# Predictions of a model fitted to DFT (not calculations)

Task: estimate the ML-r²SCAN+rVV10 result for La4GeBiSe2 (space group #10).
Answer: energy of formation -1.7 eV per atom

Task: estimate the ML-DFT-r2SCAN result for Bi4Lu3CaO10 (space group #85).
Answer: energy of formation -2.5 eV per atom

Q: What does ML-DFT-r2SCAN give for Pd2Ga3In3Sc5Zr5 (space group #65)?
A: The energy of formation is -0.6 eV per atom.

Q: What does ML-r²SCAN+rVV10 give for Ba6MgAg9Sb12Au5 (space group #119)?
A: The energy of formation is -0.6 eV per atom.

Q: What does ML-DFT-r2SCAN give for NbTaSb6S10O10 (space group #8)?
A: The energy of formation is -1.2 eV per atom.

Task: estimate the ML-DFT-r2SCAN result for FeInAl2Zr4 (space group #129).
Answer: energy of formation -0.3 eV per atom

Q: What does ML-r²SCAN+rVV10 give for Bi2ZnNa4 (space group #20)?
A: The energy of formation is -0.4 eV per atom.

Q: What does ML-DFT-HSE06 give for MgSiTeO6 (space group #12)?
A: The energy of formation is -2.0 eV per atom.